Machine-learning estimates, not calculations

Calculations on Sr(001) on MgCO3(10−14) (calcite structure) with ML-predicted r2SCAN+rVV10 (remark: this method failed a lab check: a work of adhesion's change between two substrates) yield an interfacial work of separation of 0.6 J/m².
With ML-predicted r2SCAN+rVV10, we obtain for Bi(0001) on OsO2(101) (rutile structure) (remark: this method has passed no lab check, and failed one on pairs that react) an interfacial work of separation of 0.9 J/m².
Calculations on Pm-3m SrTl(111) on Fm-3m YSe(100) with ML-predicted r2SCAN+rVV10 yield an interfacial work of separation of 0.9 J/m².
With ML-predicted r2SCAN+rVV10, we obtain for C2/m TaTe2(20-1) on P-3m1 Ta2C(01-11) an interfacial work of separation of 1.4 J/m².
Calculations on diplatinum silicide (100) [I4/mmm] covered by Ti6Ge5 (011) [Ibam] with ML-predicted r2SCAN+rVV10 yield an interfacial work of separation of 3.4 J/m².
With ML-predicted r2SCAN+rVV10, we obtain for titanium cobalt antimonide (110) [F-43m] covered by silver (100) [Fm-3m] (remark: this method failed a lab check: work of separation) an interfacial work of separation of 2.1 J/m².
Calculations on silica (100) [I-42d] covered by LiPb (01-12) [R-3m] with ML-predicted r2SCAN+rVV10 (remark: this method failed a lab check: work of separation) yield an interfacial work of separation of 1.8 J/m².
With ML-predicted r2SCAN+rVV10, we obtain for Sb2Te (0001) [P-3m1] covered by erbium antimonide (100) [Fm-3m] an interfacial work of separation of 0.5 J/m².
With ML-predicted r2SCAN+rVV10, we obtain for P21/m TaSe3(001) on P63mc GaN(10-10) (remark: this method failed a lab check: work of separation) an interfacial work of separation of 0.6 J/m².
With ML-predicted r2SCAN+rVV10, we obtain for zinc selenide (110) [F-43m] covered by yttrium monosilicide (111) [Cmcm] (remark: this method failed a lab check: work of separation) an interfacial work of separation of 0.9 J/m².
With ML-predicted r2SCAN+rVV10, we obtain for cobalt monoboride (210) [Pnma] covered by Ir2Si (010) [Pnma] an interfacial work of separation of 4.1 J/m².
With ML-predicted r2SCAN+rVV10, we obtain for Fm-3m YB12(111) on P63/mmc Nb2GaC(0001) an interfacial work of separation of 8 J/m².
With ML-predicted r2SCAN+rVV10, we obtain for TiW (110) [Fd-3m] [bcc (110)] covered by mercury polonide (100) [Fm-3m] an interfacial work of separation of 2.6 J/m².
Calculations on aluminum fluoride (10-14) [R-3c] covered by copper aluminum ditelluride (110) [I-42d] with ML-predicted r2SCAN+rVV10 yield an interfacial work of separation of 0.7 J/m².
Calculations on Pm-3m Ni3Si(111) on Pnma NdBO3(100) with ML-predicted r2SCAN+rVV10 (remark: this method failed a lab check: work of separation) yield an interfacial work of separation of 1.4 J/m².
With ML-predicted r2SCAN+rVV10, we obtain for sodium telluride (110) [Fm-3m] covered by titanium nitride (100) [Fm-3m] (remark: this method failed a lab check: work of separation) an interfacial work of separation of 0.4 J/m².
With ML-predicted r2SCAN+rVV10, we obtain for BaPdS2 (010) [Cmcm] covered by BaNbO3 (111) [Pm-3m] (remark: this method failed a lab check: work of separation) an interfacial work of separation of 1.9 J/m².
With ML-predicted r2SCAN+rVV10, we obtain for dirhodium phosphide (110) [Fm-3m] covered by tantalum nitride (10-10) [P-6m2] an interfacial work of separation of 1.9 J/m².
Calculations on boron subphosphide (10-11) [R-3m] covered by scandium dodecaboride (110) [Fm-3m] with ML-predicted r2SCAN+rVV10 (remark: this method failed a lab check: work of separation) yield an interfacial work of separation of 4.3 J/m².
With ML-predicted r2SCAN+rVV10, we obtain for aluminum (100) [Fm-3m] covered by YCo5 (0001) [P6/mmm] an interfacial work of separation of 4.3 J/m².
Calculations on calcium sulfate (100) [Cmcm] covered by Ti2InN (10-10) [P6_3/mmc] with ML-predicted r2SCAN+rVV10 (remark: this method failed a lab check: work of separation) yield an interfacial work of separation of 0.4 J/m².
Calculations on Im-3m V(110) on F-43m LiAlSi(110) with ML-predicted r2SCAN+rVV10 (remark: this method failed a lab check: work of separation) yield an interfacial work of separation of 3.4 J/m².
With ML-predicted r2SCAN+rVV10, we obtain for scandium arsenide (100) [Fm-3m] covered by vanadium nitride (100) [Fm-3m] an interfacial work of separation of 1.1 J/m².
With ML-predicted r2SCAN+rVV10, we obtain for Im-3m V(110) on Fm-3m GeTe(111) (remark: this method failed a lab check: work of separation) an interfacial work of separation of 2.7 J/m².
With ML-predicted r2SCAN+rVV10, we obtain for MgAg (110) [Pm-3m] covered by HfW2 (111) [Fd-3m] an interfacial work of separation of 3.4 J/m².
With ML-predicted r2SCAN+rVV10, we obtain for Pt2Te3 (0001) [R-3m] covered by niobium gallium carbide (0001) [P6_3/mmc] an interfacial work of separation of 2.4 J/m².
With ML-predicted r2SCAN+rVV10, we obtain for hafnium oxide (010) [Pbca] covered by YMg (110) [Pm-3m] (remark: this method failed a lab check: work of separation) an interfacial work of separation of 2.3 J/m².
With ML-predicted r2SCAN+rVV10, we obtain for calcium (100) [Fm-3m] covered by nickel monosilicide (001) [Pnma] an interfacial work of separation of 2.2 J/m².
With ML-predicted r2SCAN+rVV10, we obtain for Pm-3m NbO(100) on P63/mmc Hf3Al3C5(0001) an interfacial work of separation of 2.8 J/m².
With ML-predicted r2SCAN+rVV10, we obtain for CaTi2O4 (001) [Cmcm] covered by YZn (100) [Pm-3m] an interfacial work of separation of 2 J/m².
Calculations on yttrium disilicide (11-20) [P6/mmm] covered by titanium (10-11) [P6_3/mmc] with ML-predicted r2SCAN+rVV10 yield an interfacial work of separation of 3.1 J/m².
With ML-predicted r2SCAN+rVV10, we obtain for platinum (100) [Fm-3m] covered by HfRu (111) [Pm-3m] an interfacial work of separation of 5.5 J/m².